Crystal; Symmetry; System; Theory; Remark; Result
Cu₁₀Sn₃P₃Au₅; Fm3̄, No. 202; (111) facet; an ML model of the study of adsorption in HSE06+D4 (starting from r2SCAN's structures); -; energy change on hydrogen adsorption using the HSE06 hybrid functional with Grimme's D4 dispersion -0.4 eV
Pt₂Ga₆F₂Cl₂; C2/m, No. 12; -; ML-rev-vdW-DF2; -; predicted bandgap energy 0.0 eV
SnS monolayer in contact with Zn(101̄0); -; -; ML-r2SCAN+rVV10 with HSE06 band edges; this method failed a lab check; Schottky barrier to the conduction band 0.9 eV
Hf₂CO; R3̄m, No. 166; (011̄8) facet; an ML model of the study of adsorption in HSE06+D4 (starting from r2SCAN's structures); -; energy change on hydrogen adsorption using the HSE06 hybrid functional with Grimme's D4 dispersion -0.8 eV
Pb₃Ni gate electrode on amorphous SiO₂; -; -; ML-r2SCAN; a learned potential made the glass; ideal work of separation with unrelaxed surfaces 0.0 J/m2
BiOCl monolayer in contact with TiSe₂; -; -; ML-r2SCAN+rVV10 with HSE06 band edges; this method failed a lab check; Schottky barrier to the conduction band 0.8 eV
K2TlF5; C2/m; -; ML-r2SCAN; -; mh* 10 m_e
LiNaKAs; Pmn2₁, No. 31; Tm_Na; ML-HSE06; "further charges may be stable; 4f levels left out"; (+/0) charge transition level above the VBM 1.2 eV